Estimated by a model fitted to DFT

Crystal & Method & Ideal work of separation [J/m²] \\
\hline
P63/mmc Ru(0001) on P-421c Pd4S(110) & ML-predicted r2SCAN+rVV10 & 4.22 \\